Q: What does ML-r2SCAN+rVV10 with HSE06 band edges give for P63/mmc La(0001) on Pm-3m BaSnO3(100) (remark: this method failed a lab check)?
A: The n-type Schottky barrier is -0.92 eV.

Task: estimate the ML-r2SCAN+rVV10 result for Os(0001) deposited on SnO2(100) (remark: this method failed a lab check).
Answer: separation work 2.21 J m⁻²

Task: estimate the ML-r²SCAN result for Na3Li9Zr4Zn7Si (No. 63).
Answer: bulk modulus K 34.2 GPa

Task: estimate the ML-r2SCAN+rVV10 result for a (021) slab of Y3Pd2Gd3 (No. 63).
Answer: surface formation energy 1.16 J m⁻²

Q: What does ML-r²SCAN give for Ca9Ti2Sn8O29 (No. 221)?
A: The estimated energy band gap is 3.44 eV.

Q: What does ML-r2SCAN with HSE06 band edges give for AlSb(001) contacted by V2B3 (remark: this method failed a lab check)?
A: The n-type Schottky barrier is 0.96 eV.

Task: estimate the ML-r²SCAN result for Ta2VGe8W (No. 3).
Answer: plasma energy ħω_p 2.57 eV

Task: estimate the ML-r2SCAN+rVV10 result for La24Sb5As3S10 (Cm).
Answer: estimated energy band gap 0.00 eV